Surrogate-model predictions

{"compound": "4H-SiC", "system": "Cr-Sc pair (CrSi–ScSi)", "method": "surrogate HSE06 hybrid DFT", "E_bind for p-type limit, E_F = E_v (isolated defects minus complex) [eV]": 0.71}
{"compound": "β-Ga2O3", "space_group": "C2/m", "system": "Mo on Ga's site next to a vacancy of Ga", "method": "ML-estimated HSE06 hybrid DFT", "E_bind for Mo_Ga (q = +1) + v_Ga (q = -3) → (Mo_Ga–v_Ga) (q = -2) (isolated defects minus complex) [eV]": 1.54}
{"compound": "monoclinic ZrO2", "space_group": "P21/c", "system": "Ge on Zr's site next to Si on Zr's site", "method": "ML-predicted HSE06 hybrid DFT", "E_bind for Ge_Zr (q = -2) + Si_Zr (q = -1) → (Ge_Zr–Si_Zr) (q = -3) (isolated defects minus complex) [eV]": 0.13}
{"compound": "ZrHfO4", "space_group": "Pc", "system": "La-Li pair (LaZr–LiZr), an ordered alloy", "method": "estimated HSE06 hybrid DFT", "E_bind for La_Zr (q = -1) + Li_Zr (q = -3) → (La_Zr–Li_Zr) (q = -4) (isolated defects minus complex) [eV]": -0.18}
{"compound": "monoclinic HfO2", "space_group": "P21/c", "system": "C on Hf's site next to F on O's site", "method": "ML-HSE06 hybrid DFT", "E_bind for Fermi level at the host's own trapped hole's level (isolated defects minus complex) [eV]": 0.16}
{"compound": "ZnO", "system": "C-Be pair (C_O–Be_i)", "method": "surrogate HSE06 hybrid DFT", "E_bind for C_O (q = -1) + Be_i (q = +2) + e⁻ → (C_O–Be_i) (q = 0) (isolated defects minus complex) [eV]": 2.01}
{"compound": "theta-Al2O3", "space_group": "C2/m", "system": "In-Li pair (In_Al–Li_i)", "method": "ML-estimated HSE06 hybrid DFT", "E_bind for In_Al (q = 0) + Li_i (q = +1) → (In_Al–Li_i) (q = +1) (isolated defects minus complex) [eV]": 0.06}
{"compound": "ZnGaInO4", "space_group": "P2/m", "system": "Y-Be pair (Y_In–Be_i), an ordered alloy", "method": "surrogate HSE06 hybrid DFT", "E_bind for neutral defects (isolated defects minus complex) [eV]": 0.16}
{"compound": "rutile TiO2", "space_group": "P4_2/mnm", "system": "Sc-Cl pair (Sc_Ti–Cl_i)", "method": "ML-HSE06 hybrid DFT", "E_bind for Sc_Ti (q = -1) + Cl_i (q = +1) → (Sc_Ti–Cl_i) (q = 0) (isolated defects minus complex) [eV]": 0.23}
{"compound": "α-SnO", "space_group": "P4/nmm", "system": "Ge on Sn's site next to interstitial Fe", "method": "surrogate HSE06 hybrid DFT", "E_bind for Ge_Sn (q = 0) + Fe_i (q = +2) → (Ge_Sn–Fe_i) (q = +2) (isolated defects minus complex) [eV]": 0.25}
{"compound": "diamond cubic Si", "space_group": "Fd-3m", "system": "Se on Si's site next to Ti on Si's site", "method": "ML-predicted HSE06 hybrid DFT", "E_bind for neutral defects (isolated defects minus complex) [eV]": 0.78}
{"compound": "CdTe", "system": "Sr-vacancy pair (SrCd–VCd)", "method": "ML-estimated HSE06 hybrid DFT", "E_bind for Sr_Cd (q = 0) + v_Cd (q = 0) → (Sr_Cd–v_Cd) (q = 0) (isolated defects minus complex) [eV]": 0.42}
{"compound": "HfSiO4", "space_group": "I4_1/amd", "system": "Sn-Y pair (SnSi–YHf)", "method": "ML-predicted HSE06 hybrid DFT", "E_bind for neutral defects (isolated defects minus complex) [eV]": 0.2}
{"compound": "tungstenite (WS2)", "space_group": "P6_3/mmc", "system": "Si-Ta pair (SiS–TaW)", "method": "estimated HSE06 hybrid DFT", "E_bind for Si_S (q = 0) + Ta_W (q = -1) + h⁺ → (Si_S–Ta_W) (q = 0) (isolated defects minus complex) [eV]": 0.23}
{"compound": "2H-MoS2", "space_group": "P63/mmc", "system": "Te on S's site next to interstitial Na", "method": "estimated HSE06 hybrid DFT", "E_bind for Te_S (q = 0) + Na_i (q = +1) → (Te_S–Na_i) (q = +1) (isolated defects minus complex) [eV]": 0}
{"compound": "wurtzite GaN", "space_group": "P63mc", "system": "As on N's site next to interstitial F", "method": "estimated HSE06 hybrid DFT", "E_bind for E_F = E_v + E_g/2 (isolated defects minus complex) [eV]": 0.16}
{"compound": "GaP", "system": "Sn-Sn pair (SnGa–SnGa)", "method": "ML-predicted HSE06 hybrid DFT", "E_bind for Sn_Ga (q = +1) + Sn_Ga (q = +1) + e⁻ → (Sn_Ga–Sn_Ga) (q = +1) (isolated defects minus complex) [eV]": -0.33}
{"compound": "InP", "system": "Lu-Be pair (Lu_In–Be_i)", "method": "ML-predicted HSE06 hybrid DFT", "E_bind for Lu_In (q = 0) + Be_i (q = 0) → (Lu_In–Be_i) (q = 0) (isolated defects minus complex) [eV]": 0.18}
{"compound": "AlN", "system": "Mg-Mn pair (Mg_Al–Mn_i)", "method": "surrogate HSE06 hybrid DFT", "E_bind for neutral defects (isolated defects minus complex) [eV]": 3.52}
{"compound": "hexagonal La2O3", "system": "Ba-La pair (Ba_La–La_i)", "method": "estimated HSE06 hybrid DFT", "E_bind for neutral defects (isolated defects minus complex) [eV]": 4.79}
{"compound": "rhombohedral AlLaO3", "space_group": "R-3c", "system": "Si-Zn pair (SiAl–ZnAl)", "method": "surrogate HSE06 hybrid DFT", "E_bind for neutral defects (isolated defects minus complex) [eV]": 4.98}
{"compound": "h-BN", "space_group": "P63/mmc", "system": "Zn on B's site next to interstitial H", "method": "ML-HSE06 hybrid DFT", "E_bind for Zn_B (q = -1) + H_i (q = -1) → (Zn_B–H_i) (q = -2) (isolated defects minus complex) [eV]": -0.54}
{"compound": "alpha-quartz SiO2", "system": "Ba-C pair (BaSi–CSi)", "method": "ML-HSE06 hybrid DFT", "E_bind for Ba_Si (q = -2) + C_Si (q = 0) → (Ba_Si–C_Si) (q = -2) (isolated defects minus complex) [eV]": 1.51}
{"compound": "CuAu-I ordered InGaAs2", "space_group": "P-4m2", "system": "Sn on Ga's site next to W on Ga's site, an ordered alloy", "method": "ML-estimated HSE06 hybrid DFT", "E_bind for E_F = E_v + E_g/2 (isolated defects minus complex) [eV]": -0.24}